Formula & Symmetry & System & Method & Remark & Result \\
\hline
Mn2Rh3Ga & Cmmm & - & ML-DFT-r2SCAN & - & plasma frequency 3.51 eV \\
C2/m Al2O3(100) on P21/c MoO2(10-1) & - & - & ML-r2SCAN+rVV10 & this method failed a lab check & work of separation 0.76 J/m² \\
In2AsP(110) contacted by HfNi2Si2 & - & - & ML-DFT-r2SCAN & - & interface energy 1.04 J/m² \\
tetragonal Ag2LiSbTe4 & #121 & (110) facet & ML-r2SCAN+rVV10 & - & surface energy 0.34 J/m2 \\
amorphous Te-Sb-Se (36 at.% Sb and 27 at.% Se, balance Te) & - & - & ML-DFT-r2SCAN & a learned potential made the glass & static dielectric constant 40.8 \\
triclinic RbAl4Cr4Cu7O16 & #1 & - & ML-DFT-r2SCAN & - & bulk modulus 145 GPa \\
amorphous Zr-La-Y-O (cation ratio Zr:La:Y = 81:14:5) & - & - & ML-DFT-r2SCAN & a learned potential made the glass & static dielectric constant 24.0 \\
P4/nmm LaSF(001) on I41/amd Mg2NF(001) & - & - & ML-r2SCAN+rVV10 with HSE06 band edges & - & valence offset (film less substrate) -1.23 eV \\
monoclinic Mg2ZrO4 & #15 & oxygen vacancy & ML-r2SCAN with HSE06 band edges & further charges may be stable & transition level above valence band (+1/0) 4.17 eV \\
orthorhombic In5Ga3 & #65 & (100) facet & ML-DFT-r2SCAN & - & surface energy 0.36 J/m2 \\
Si(110) contacted by Nb3Sb, with interfacial Ba & - & - & ML-DFT-r2SCAN & - & interface energy 0.55 J/m² \\
RbCl(100) (Fm-3m)/MgO(100) (Fm-3m) junction, lattice match 2 & - & - & ML-r2SCAN+rVV10 with HSE06 band edges & - & valence offset (film less substrate) -1.23 eV \\